# Values estimated by a neural network for possibly hypothetical materials

C14H19NO5S (P21); ML-HSE06; ε_∞: 2.56
non-crystalline Cr21B63O10H6 (at.%, 2.462 g/cm3); ML-r²SCAN (remark: a learned potential made the glass); static dielectric constant: 15.8